Approximate values: calculated results with some random noise added.

The approximate HSE06 data give the energy to move the impurity from the main interface site to the N site in the fourth atomic layer of GaN for the Bi-on-N substitutional defect at the interface of AlN on (0001)-oriented GaN (areal density 2.85 × 10¹⁴ cm⁻²) as 0.1 eV.
Approximate r2SCAN+rVV10 with HSE06 band edges | PtSeTe on PtSSe (remark: this method failed a lab check: barrier for holes) | VBO (PtSSe relative to PtSeTe) | -1.3 eV
The approximate r2SCAN+rVV10 with HSE06 band edges value of the CBO (InGaZnO₄ relative to Ag₂GeO₃) for R3m InGaZnO4(11-20) on P212121 Ag2GeO3(010) is about 1.15 eV.
Method: approximate r2SCAN; property: transition level (1-/3-) above Ev; structure: the Ba–Al complex (Ba_Hf–Al_Hf) in monoclinic HfO₂ (No. 14) (remark: the host may rearrange around Al_Hf–Ba_Hf(-1)); value: about 2.09 eV.
For the interface of InAs on GaSb(001), approximate r2SCAN gives the VBO (InAs relative to GaSb) as -0.43 eV.
Question: For interstitial O (Oᵢ) in 4H-SiC, what is the donor level (1+/0) above Ev in approximate HSE06? Answer: 0.43 eV.
The value we adopt for the approximate r2SCAN work of separation W_sep without relaxation of crystalline IrTa on amorphous Al2O3 (remark: a learned potential made the glass) is 3.9 J m-2.
Approximate HSE06 predicts the barrier to migration along the (0 0 1) plane for Ti interstitial migration in AlN (No. 186, wurtzite, 2+ charge state, unpaired electrons: 2) (remark: r2SCAN's barrier changed by +0.32 eV from the smaller supercell to the larger, so it may not be converged in the cell's size; The lowest form's or the saddle's largest moves, in the smaller cell and then in HSE06, add up to over 0.8 Å, so HSE06's value is less sure) to be about 2.2 eV.
